Surrogate-model predictions

## R-3c Al6Ge5(10-11) on Pbcm CaNb2O4(010)
estimated r2SCAN+rVV10 results
work of separation W_sep: 1.23 J/m2

## Fm-3m VN(100) on P4/mmm MnGa(001)
estimated r2SCAN+rVV10 results
work of separation W_sep: 2.95 J/m2

## Pbcn Mo2C(101) on top of R-3m TlErS2(0001)
estimated r2SCAN+rVV10 results
remark: this method failed a lab check: work of separation
work of separation W_sep: 1.36 J/m2

## P4/mmm NbIr(100) on P4/mcc TaTe4(110)
estimated r2SCAN+rVV10 results
work of separation W_sep: 2.37 J/m2

## P6/mmm CoSn(10-10) on top of Im-3m Na(111)
estimated r2SCAN+rVV10 results
work of separation W_sep: 1.26 J/m2

## P63/mmc Nb4AlC3(0001) on top of Fm-3m Co2FeAl(100)
estimated r2SCAN+rVV10 results
work of separation W_sep: 5.17 J/m2

## P-3m1 HfS2(0001) on top of I4/mmm Rb2HgO2(101)
estimated r2SCAN+rVV10 results
work of separation W_sep: 0.24 J/m2

## Pm-3m TiRu(111) on Cmc21 MoP2(111)
estimated r2SCAN+rVV10 results
work of separation W_sep: 4.2 J/m2

## P21/m NbSe3(001) on F-43m ZrCoBi(110)
estimated r2SCAN+rVV10 results
remark: this method failed a lab check: work of separation
work of separation W_sep: 1.4 J/m2

## P-31c Ti3O(10-10) on top of P63mc CdBr2(0001) [4H polytype]
estimated r2SCAN+rVV10 results
remark: this method failed a lab check: work of separation
work of separation W_sep: 1.16 J/m2

## I-42m Cu2CdGeSe4(001) on top of R-3c Al2O3(0001)
estimated r2SCAN+rVV10 results
work of separation W_sep: 0.7 J/m2

## Fm-3m Au(110) on top of Pnma GdScO3(100)
estimated r2SCAN+rVV10 results
remark: this method failed a lab check: work of separation
work of separation W_sep: 1.08 J/m2

## interface between W(110) and W-ended W2B(001) (CuAl2 type)
estimated r2SCAN+rVV10 results
remark: this method has passed no lab check, and failed one on pairs that react
work of separation W_sep: 6.61 J/m2

## Pm-3m BaSnO3(110) on Cmce KO(110)
estimated r2SCAN+rVV10 results
work of separation W_sep: 0.83 J/m2

## P4/nmm InBi(001) on top of C2/c LiTa3O8(010)
estimated r2SCAN+rVV10 results
remark: this method failed a lab check: work of separation
work of separation W_sep: 0.46 J/m2

## P63/mmc MoTe2(0001) on top of Pnnm RuSb2(110)
estimated r2SCAN+rVV10 results
work of separation W_sep: 0.35 J/m2

## Fm-3m YP(100) on Fd-3m CoAl2O4(100)
estimated r2SCAN+rVV10 results
remark: this method failed a lab check: work of separation
work of separation W_sep: 1.99 J/m2

## P63/mmc NiAs(10-11) on top of Pm-3m Ni3Si(110)
estimated r2SCAN+rVV10 results
work of separation W_sep: 3.69 J/m2

## P63mc AlN(0001)B on top of R-3 MgPSe3(0001)
estimated r2SCAN+rVV10 results
work of separation W_sep: 0.68 J/m2

## P4/nmm HfSiS(001) on Pnnm FeP2(101)
estimated r2SCAN+rVV10 results
remark: this method failed a lab check: work of separation
work of separation W_sep: 0.89 J/m2

## P4/nmm Ba2OTe(001) on top of Fm-3m CsF(110)
estimated r2SCAN+rVV10 results
work of separation W_sep: 0.31 J/m2

## Pbam Bi2Al4O9(001) on top of P-4m2 Ga2AsP(001) [zincblende (100)]
estimated r2SCAN+rVV10 results
work of separation W_sep: 1.07 J/m2

## Pm-3n W(100) on Im-3m Fe(110)
estimated r2SCAN+rVV10 results
work of separation W_sep: 5.25 J/m2

## P4/mbm Nb3Si2(100) on top of P6/mmm YCu5(10-10)
estimated r2SCAN+rVV10 results
work of separation W_sep: 3.25 J/m2

## R-3m HgIn(11-20) on P63mc Ru7B3(10-10)
estimated r2SCAN+rVV10 results
work of separation W_sep: 2.55 J/m2

## interface between Sr(001) and WSi2(001) (molybdenum disilicide type)
estimated r2SCAN+rVV10 results
remark: this method has passed no lab check, and failed one on pairs that react
work of separation W_sep: 2.16 J/m2

## P4/nmm SrTiN2(001) on top of P21/c ZnAs2(100)
estimated r2SCAN+rVV10 results
work of separation W_sep: 0.63 J/m2

## R-3m PtCoO2(01-12) on top of P-3m1 HfS2(0001)
estimated r2SCAN+rVV10 results
remark: this method failed a lab check: work of separation
work of separation W_sep: 0.71 J/m2

## Im-3 IrP3(100) on Pnma CaZrO3(010)
estimated r2SCAN+rVV10 results
work of separation W_sep: 1.18 J/m2

## P4/nmm ZrSiS(001) on top of R-3m BaGeF6(11-20)
estimated r2SCAN+rVV10 results
remark: this method failed a lab check: work of separation
work of separation W_sep: 0.38 J/m2

## R-3 MgPdF6(01-12) on top of C2/m MgV2O6(001)
estimated r2SCAN+rVV10 results
work of separation W_sep: 0.41 J/m2

## I4/mcm CoSn2(110) on top of I4/mmm Pt2Si(101)
estimated r2SCAN+rVV10 results
work of separation W_sep: 2.05 J/m2